Properties predicted by machine learning for possibly hypothetical materials.

Task: estimate the ML-r²SCAN result for Hg-doped hcp-Co at 650 K.
Answer: ΔG_seg at grain boundaries -0.63 eV

Q: What does ML-r²SCAN give for Rh solute in Ti at 900 K?
A: The ΔG_seg at grain boundaries is -0.51 eV.

Task: estimate the ML-r²SCAN result for La solute in Pd at 650 K.
Answer: ΔG_seg at grain boundaries -0.93 eV

Task: estimate the ML-r²SCAN result for Se solute in Mo at 800 K.
Answer: ΔG_seg at grain boundaries -1.43 eV

Q: What does ML-r²SCAN give for Co solute in Mo at 900 K?
A: The ΔG_seg at grain boundaries is -1.02 eV.

Q: What does ML-r²SCAN give for Y solute in Au at 450 K?
A: The ΔG_seg at grain boundaries is -0.48 eV.

Task: estimate the ML-r²SCAN result for N solute in Ti at 750 K.
Answer: ΔG_seg at grain boundaries -0.05 eV

Task: estimate the ML-r²SCAN result for Pb solute in Pd at 600 K.
Answer: ΔG_seg at grain boundaries -0.34 eV

Task: estimate the ML-r²SCAN result for Pd in Au at 550 K.
Answer: ΔG_seg at grain boundaries -0.06 eV

Q: What does ML-r²SCAN give for Re solute in Ta at 550 K?
A: The ΔG_seg at grain boundaries is -0.15 eV.

Task: estimate the ML-r²SCAN result for P solute in Mo at 750 K.
Answer: ΔG_seg at grain boundaries -1.78 eV

Task: estimate the ML-r²SCAN result for Ni in Ta at 600 K.
Answer: ΔG_seg at grain boundaries -1.31 eV

Q: What does ML-r²SCAN give for As solute in Cu at 650 K?
A: The ΔG_seg at grain boundaries is -0.60 eV.

Q: What does ML-r²SCAN give for La-doped hcp-Co at 550 K?
A: The ΔG_seg at grain boundaries is -1.81 eV.

Task: estimate the ML-r²SCAN result for Zr solute in Ir at 600 K.
Answer: ΔG_seg at grain boundaries -0.77 eV

Q: What does ML-r²SCAN give for Ba solute in Au at 600 K?
A: The ΔG_seg at grain boundaries is -1.63 eV.